tetragonal TiAl (101) deposited on trigonal BaSb2O6 (10-12); ML-r2SCAN+rVV10 (remark: this method failed a lab check); work per unit area to separate the interface into two free surfaces 3.55 J/m^2
monoclinic LaNbO4 (010) deposited on hexagonal Ti5Si3 (0001); ML-r2SCAN+rVV10 (remark: this method failed a lab check); work per unit area to separate the interface into two free surfaces 2.01 J/m^2
Pm-3m BaMoO3(100) on P42/nmc HgI2(001); ML-r2SCAN+rVV10 (remark: this method failed a lab check); work per unit area to separate the interface into two free surfaces 0.84 J/m^2
monoclinic Y2SiO5 (20-1) deposited on marcasite-type CuSe2 (101); ML-r2SCAN+rVV10 (remark: this method failed a lab check); work per unit area to separate the interface into two free surfaces 0.62 J/m^2
P63/mmc Be(0001) on R-3m RbSmS2(0001); ML-r2SCAN+rVV10 (remark: this method failed a lab check); work per unit area to separate the interface into two free surfaces 0.33 J/m^2
cubic KBr (110) deposited on hexagonal MoTe2 (0001); ML-r2SCAN+rVV10 (remark: this method failed a lab check); work per unit area to separate the interface into two free surfaces 0.21 J/m^2
orthorhombic CaBr2 (010) deposited on tetragonal AlInP2 (100) [zincblende (110)], coincidence cell 3; ML-r2SCAN+rVV10 (remark: this method failed a lab check); work per unit area to separate the interface into two free surfaces 0.59 J/m^2
rhombohedral MoS2 (0001) deposited on hexagonal NbN (10-10); ML-r2SCAN+rVV10 (remark: this method failed a lab check); work per unit area to separate the interface into two free surfaces 0.40 J/m^2
cubic RbBr (100) deposited on trigonal Te (10-10); ML-r2SCAN+rVV10 (remark: this method failed a lab check); work per unit area to separate the interface into two free surfaces 0.20 J/m^2
orthorhombic CrB (111) deposited on cubic V3Si (100); ML-r2SCAN+rVV10 (remark: this method failed a lab check); work per unit area to separate the interface into two free surfaces 4.92 J/m^2
rhombohedral RbHoSe2 (0001) deposited on cubic CaSe (100); ML-r2SCAN+rVV10 (remark: this method failed a lab check); work per unit area to separate the interface into two free surfaces 0.15 J/m^2
rhombohedral Ti5Al2C3 (0001) deposited on monoclinic ZnWO4 (010); ML-r2SCAN+rVV10 (remark: this method failed a lab check); work per unit area to separate the interface into two free surfaces 3.19 J/m^2
Heusler Co2FeGa (111) deposited on C40 NbGe2 (0001); ML-r2SCAN+rVV10 (remark: this method failed a lab check); work per unit area to separate the interface into two free surfaces 4.30 J/m^2
cubic SrTiO3 (110) deposited on hexagonal V2AlC (0001); ML-r2SCAN+rVV10 (remark: this method failed a lab check); work per unit area to separate the interface into two free surfaces 2.79 J/m^2
rhombohedral MoS2 (0001) deposited on cubic Ge (110); ML-r2SCAN+rVV10 (remark: this method failed a lab check); work per unit area to separate the interface into two free surfaces 0.31 J/m^2
cubic TaC (100) deposited on hexagonal SrCuAs (10-10); ML-r2SCAN+rVV10 (remark: this method failed a lab check); work per unit area to separate the interface into two free surfaces 1.03 J/m^2
tetragonal AgTcO4 (101) deposited on trigonal Nd2O2S (0001); ML-r2SCAN+rVV10 (remark: this method failed a lab check); work per unit area to separate the interface into two free surfaces 0.82 J/m^2
P63/mmc Cr2AlC(0001) on P63/mmc GaS(0001); ML-r2SCAN+rVV10 (remark: this method failed a lab check); work per unit area to separate the interface into two free surfaces 1.59 J/m^2
rhombohedral Al2O3 (0001) deposited on cubic K2Se (110); ML-r2SCAN+rVV10 (remark: this method failed a lab check); work per unit area to separate the interface into two free surfaces 1.26 J/m^2
fcc Au (100) deposited on bcc Ta (100); ML-r2SCAN+rVV10 (remark: this method failed a lab check); work per unit area to separate the interface into two free surfaces 4.21 J/m^2
tetragonal SrNb4O6 (001) deposited on tetragonal SrAu2O4 (100), coincidence cell 2; ML-r2SCAN+rVV10 (remark: this method failed a lab check); work per unit area to separate the interface into two free surfaces 3.04 J/m^2
orthorhombic AlInN2 (100) [wurtzite (11-20)] deposited on hexagonal Ti5Si3 (10-10); ML-r2SCAN+rVV10 (remark: this method failed a lab check); work per unit area to separate the interface into two free surfaces 3.80 J/m^2
cubic SrS (100) deposited on cubic Ge (110); ML-r2SCAN+rVV10 (remark: this method failed a lab check); work per unit area to separate the interface into two free surfaces 0.44 J/m^2
monoclinic InGa3N4 (010) [wurtzite (11-20)] deposited on rock-salt KI (100); ML-r2SCAN+rVV10 (remark: this method failed a lab check); work per unit area to separate the interface into two free surfaces 0.46 J/m^2
Pm-3m Ba3SnO(111) on P3121 BiPO4(0001); ML-r2SCAN+rVV10 (remark: this method failed a lab check); work per unit area to separate the interface into two free surfaces 2.65 J/m^2
trigonal Sb2Te (0001) deposited on cubic ZnSe (100); ML-r2SCAN+rVV10 (remark: this method failed a lab check); work per unit area to separate the interface into two free surfaces 0.37 J/m^2
orthorhombic Cs2P3 (001) deposited on tetragonal Na2HgO2 (001); ML-r2SCAN+rVV10 (remark: this method failed a lab check); work per unit area to separate the interface into two free surfaces 0.18 J/m^2
cubic Pd3Sn (110) deposited on cubic TiN (100); ML-r2SCAN+rVV10 (remark: this method failed a lab check); work per unit area to separate the interface into two free surfaces 2.13 J/m^2
rhombohedral Zr3O (0001) deposited on tetragonal WO3 (001); ML-r2SCAN+rVV10 (remark: this method failed a lab check); work per unit area to separate the interface into two free surfaces 3.55 J/m^2
P-6m2 WC(10-10) on Pm-3m SrTiO3(100); ML-r2SCAN+rVV10 (remark: this method failed a lab check); work per unit area to separate the interface into two free surfaces 1.19 J/m^2
hexagonal BN (0001) deposited on tetragonal WO3 (001); ML-r2SCAN+rVV10 (remark: this method failed a lab check); work per unit area to separate the interface into two free surfaces 0.22 J/m^2
cubic RbH (110) deposited on rhombohedral LaSb5O12 (10-14); ML-r2SCAN+rVV10 (remark: this method failed a lab check); work per unit area to separate the interface into two free surfaces 1.25 J/m^2